Estimates, from a fitted model

ML-estimated incompressibility [GPa]
Ti2La2O5Te2 = 63
Ir3Ti5 = 210
cubic Al2Cu3Ge3O12 (space group #230) = 160
Pb0.9Cd0.1Te = 41
WYbNa4O4F5 = 67
Mn3Zn2O8 = 170
CuHfO3 = 130
YbF2 = 80
Bi0.15Sb1.85Te3 = 37
Ta3Te4 = 56
SrAs2F12 = 19
CuMgGe = 80
K2SeI6 = 14
SrCoRuRe = 90
CuTa2 = 200
Ni(ClO3)2 = 28
cubic CoCaO3 (space group #221) = 150
cubic In2ScB (space group #225) = 90
ZrCl0.1Br2.77 = 17
BiAlSO6 = 100
Cu2Ni0.7Ba0.3O4 = 130
Fe12Mg2Ba2S22 = 47
Ir2Mn2O7 = 240
Br2O5 = 17
monoclinic V2HfBaO8 (space group #12) = 56
FeCuTe2ClO6 = 46
Sb5S6 = 25
Ti2AlC0.86N0.14 = 150
Mn1.88Fe0.12C = 170
Ag2Ti3Rb6I20 = 13
GdPd3B0.14In0.21 = 140
Tl3P = 26